Estimates, from a fitted model

ML-estimated total thermal conductivity [W m⁻¹ K⁻¹]
Al5La3Se12 (Ia-3d, #230) 1.4
SnAs0.9P0.1 23
AgRbF2 (I4/mcm, #140) 1.0
Sr0.94Zn0.06Te 2.8
BeSiAs2 63
Na3CsS2 1.7
VK3Te4 0.75
PTe5 2.5
CoAgS2 3.5
PdBr 8
La3BI3O 2.5
KLaTe0.1Se1.9 1.9
Cl5Pb2Rb 0.47
CoSF 5.1
Bi2Zn2Yb 1.9
Mn6P 6.4